ML-DFT-r2SCAN gives NdRhIn (P-62m) a resistivity ρ at 300 K of 74 μΩ·cm.
ML-DFT-r2SCAN gives Al₃V₂Dy (P6/mmm) a resistivity ρ at 300 K of 53 μΩ·cm.